Estimated by a model fitted to DFT

rhombohedral YOF (No. 166), Pt_i migration, net charge 0 by ML-predicted DFT (r2SCAN) => migration barrier 1.36 eV
zinc-blende InP (No. 216), Ni_i migration, net charge 0 by ML-hybrid DFT (HSE06) => migration barrier 0.67 eV
monoclinic HfO2 (No. 14), W_i migration, net charge +4 by surrogate DFT (r2SCAN) => migration barrier 2.8 eV
YF3 (Pnma), As migration by the interstitial mechanism, orthorhombic, charge +5 by surrogate DFT (r2SCAN) => migration barrier 2.33 eV
zircon-type ZrSiO4 (No. 141), Ta_i migration, doubly positive by ML-DFT (r2SCAN) => migration barrier 1.33 eV
Al2O3 (R-3c), Ta migration by the interstitial mechanism, corundum, charge +3 by ML-predicted DFT (r2SCAN) => migration barrier 3.35 eV
wurtzite GaN (No. 186), Sr_i migration, doubly positive by estimated DFT (r2SCAN) => migration barrier 1.14 eV
3C-SiC (No. 216), interstitial vanadium diffusion, net charge 0 by estimated hybrid DFT (HSE06) => migration barrier 2.34 eV
Si (Fd-3m), N migration by the vacancy mechanism, diamond-cubic, on Si's site, paired with a vacancy of Si, charge -2 by ML-predicted DFT (r2SCAN) => migration barrier 2.11 eV
zinc-blende GaAs (No. 216), Pd_i migration, net charge 0 by ML-predicted hybrid DFT (HSE06) => migration barrier 0.28 eV
diamond-cubic Ge (No. 227), Br_i migration, singly negative by estimated hybrid DFT (HSE06) => migration barrier 1.23 eV
zinc-blende BN (No. 216), Co_i migration, triply positive by ML-hybrid DFT (HSE06) => migration barrier 3.41 eV